A fitted model's guesses for materials that may not exist (not first-principles results):

When Ge4 La2 Ni2 O13 in #15 is calculated with ML-hybrid DFT (HSE06), the estimated band gap is 4.54 eV.
When NaLi3FeH6 in R-3m is calculated with ML-hybrid DFT (HSE06), the estimated band gap is 3.77 eV.